a-HfO2/crystalline Ta3Pd interface, with 2 interfacial O atoms per nm²; ML-r²SCAN (remark: a learned potential made the glass); rigid work of separation: 3.4 J/m^2
Ba4In2N(112) slab in I4_1/amd; ML-PBEsol; E_vac − EF: 2.2 eV
P63/mmc Zr(10-10) on C2/m Sc2Si2O7(110); ML-r²SCAN+rVV10 with HSE06 band edges (remark: this method failed a lab check); Schottky barrier to the conduction band: 1.2 eV
RbCsLi2Te2 in Cmmm; ML-r²SCAN+rVV10; effective hole mass: 1.0 m_e
Nd6In2Cu2Se7S7 in P63; ML-r²SCAN; electron band mass: 2.7 m_e
RbLiCrO4 in P6_3; ML-HSE06; estimated bandgap energy: 4.5 eV
TaIn2(111) slab in Fddd; ML-PBEsol; γ_surf: 1.1 J/m^2
Ta2Nb6IrPt3 in P42/m, Ir and Ta on each other's sites, charge: 0; ML-r²SCAN; close anti-site pair energy: 0.5 eV
CuCd2GaTe4 in I-4; ML-r²SCANh; estimated bandgap energy: 1.3 eV
Ba6Mg9In5N15 in I-42m; ML-HSE06; estimated bandgap energy: 2.0 eV
MnCu3 in Fm-3m; ML-PBEsol; intrinsic resistivity at 300 K: 6 μΩ-cm
Cu5RuO4 in Pmmm; ML-r²SCAN; intraband plasma frequency: 1.8 eV